Surrogate-model predictions

With ML-HSE06, we obtain for the C-on-Si substitution adjacent to P at a site normally held by Si in silicon (remark: shallow levels aren't counted) a ε(0/-1) − E_V of 0.89 eV.

Calculations on a vanadium interstitial defect next to a sulfur-on-silicon substitution in 4H-carborundum with ML-HSE06 yield a binding energy (positive if they attract) (S_Si(+2) + vanadium_i(+2) → S_Si–vanadium_i(+4)) of -1.59 eV.

With ML-predicted HSE06, we obtain for Al on Hf's site next to a vacancy of Hf in m-HfO2 (remark: shallow levels aren't counted) a (-3/-5) level measured from the valence band maximum of 2.46 eV.

Calculations on a Sr_Ga substitution beside aluminum in place of one gallium atom in beta-Ga2O3 (C2/m) with estimated HSE06 yield a binding energy (positive if they attract) (Al_Ga(0) + Sr_Ga(+1) → Al_Ga–Sr_Ga(+1)) of 0.17 eV.

Calculations on Pd atom at an interstitial site in charge state +2 in ZrO2 (tetragonal) with ML-r2SCAN yield a hopping barrier for long-range diffusion of 2.29 eV.